These calculated values have been blurred a little, so none is exact.

Approximate PBE0 predicts the binding energy (positive if they attract) (Li_Al(0) + Ti_Al(+1) → Li_Al–Ti_Al(+1)) for substitutional titanium on the aluminum site complexed with substitutional lithium on the aluminum site in wurtzite aluminum nitride (#186) to be about 0.72 eV.
In this work, the binding energy (positive if they attract) (between neutral defects) for substitutional magnesium on the gallium site complexed with substitutional boron on the gallium site in zinc-blende gallium(III) arsenide (#216) at the approximate HSE06 hybrid DFT level is -0.19 eV.
For reference, the approximate HSE06 hybrid DFT transition level above valence band (0/-2) for substitutional zirconium on the scandium site complexed with substitutional nitrogen on the oxygen site in cubic scandium(III) oxide (#206) is 5.72 eV.
For reference, the approximate HSE06 (Ansatz, unrelaxed) shift of the electron barrier for P for Ge in plane 3 (site 4, with 3 Ge and 1 Si as neighbours) at a contact of amorphous Ti0.50(Si,Ge)0.50 on Si0.5Ge0.5, sample 4 is about -0.4 eV.
System: substitutional Bi on the As site at the AlAs/GaAs(001) interface (1.56×10¹⁴ cm⁻²); functional: approximate r2SCAN meta-GGA; segregation energy (from the interior of AlAs): about -0.33 eV.
The table lists the approximate HSE06 + SOC segregation energy from the bulk for the Si/amorphous Ti₀.₃₃Si₀.₆₇ interface (sample 2) with Ga in place of Si at site 3 of layer 1 (neighboring atoms: 2 Ti and 4 Si) as about -1.38 eV.
